Machine-learning estimates, not calculations

Q: What does ML-HSE06 give for W on Hf's site next to interstitial Cu in monoclinic HfO2 (remark: shallow levels aren't counted)?
A: The +1/0 level relative to the VBM is 4.42 eV.